Neural-network predictions:

CoNa₃F₇ [Cm, #8] by ML-r²SCAN+U → ΔE to next VB (same spin) 0.055 eV
MnH₁₀As₄O₁₆ [C2/c, #15] by ML-r²SCAN+U → ΔE to next VB (same spin) 0.020 eV
PuCuTlS₃ [Cmcm, #63] by ML-r²SCAN+rVV10 → ΔE to next VB (same spin) 0.051 eV
Rh₃Cr₃OF₁₁ [P1, #1] by ML-r²SCAN+U → ΔE to next VB (same spin) 0.095 eV
Sr₃BFe₂Ta₂O₁₂ [P1, #1] by ML-r²SCAN+U → ΔE to next VB (same spin) 1.413 eV
EuVBi7I7O32 [Pna21] by ML-DFT (r2SCAN) → ΔE to next VB (same spin) 0.006 eV
NpInSeS [C2/m, #12] by ML-r²SCAN+rVV10 → ΔE to next VB (same spin) 0.193 eV
LiGa4VO8 [C2/m] by ML-r²SCAN+U → ΔE to next VB (same spin) 0.021 eV
Cu5Pt4O9 [I-42m] by ML-r²SCAN+U → ΔE to next VB (same spin) 0.020 eV
Cu₆Ga₃Mn₃O₁₆ [C2/m, #12] by ML-r²SCAN+U → ΔE to next VB (same spin) 0.045 eV
HfMnMgSe₄ [Imm2, #44] by ML-DFT (r2SCAN) → ΔE to next VB (same spin) 0.064 eV
OsSrCl₆ [R3̄m, #166] by ML-r²SCAN+rVV10 → ΔE to next VB (same spin) 0.558 eV
GeMn5(AsO4)4 [P21] by ML-r²SCAN+U → ΔE to next VB (same spin) 0.013 eV
Ti₄LuGd₃Ra₈O₂₄ [P1, #1] by ML-r²SCAN+U → ΔE to next VB (same spin) 0.012 eV
KNiPO₄ (potassium nickel phosphate) [P1̄, #2] by ML-r²SCAN+U → ΔE to next VB (same spin) 0.012 eV
Co₂SeO₃F₂ [Pnma, #62] by ML-r²SCAN+U → ΔE to next VB (same spin) 0.002 eV
V₂CoRaO₈ [P3̄, #147] by ML-r²SCAN+U → ΔE to next VB (same spin) 0.010 eV
ordered La₂Hf₀.₅Ti₀.₅CoO₆ [C2/c, #15] by ML-r²SCAN+U → ΔE to next VB (same spin) 0.008 eV
Y2Mn2O7 [Fd-3m] by ML-r²SCAN+U → ΔE to next VB (same spin) 0.000 eV
Au₈Cu₇SrF₄₀ [C2/c, #15] by ML-r²SCAN+U → ΔE to next VB (same spin) 0.003 eV
Ce2ThS6 [Immm] by ML-DFT (r2SCAN) → ΔE to next VB (same spin) 0.058 eV
Mn₃Ga₂TiAs₆O₂₄ [P1̄, #2] by ML-r²SCAN+U → ΔE to next VB (same spin) 0.246 eV
TlPbCrCl6 [P312] by ML-r²SCAN+U+rVV10 → ΔE to next VB (same spin) 0.182 eV
La2MgVO6 [R-3] by ML-r²SCAN+U → ΔE to next VB (same spin) 1.641 eV
K3Np2NbN6 [P-1] by ML-DFT (r2SCAN) → ΔE to next VB (same spin) 0.100 eV
NpNaSeS [R3m, #160] by ML-r²SCAN+rVV10 → ΔE to next VB (same spin) 0.038 eV
GaMnCuS₃ [Cm, #8] by ML-DFT (r2SCAN) → ΔE to next VB (same spin) 0.201 eV
CdCeCsSe₃ [Cmcm, #63] by ML-r²SCAN+rVV10 → ΔE to next VB (same spin) 0.000 eV
GdTaO₄ (gadolinium tantalate) [P2₁/c, #14] by ML-r²SCAN+U → ΔE to next VB (same spin) 0.012 eV
FeNiSiO₅ [C2/c, #15] by ML-r²SCAN+U → ΔE to next VB (same spin) 0.011 eV
FeCsB₄O₆F₃ [P2₁/c, #14] by ML-r²SCAN+U → ΔE to next VB (same spin) 0.005 eV
Mg2CoV2O8 [Cmce] by ML-r²SCAN+U → ΔE to next VB (same spin) 0.010 eV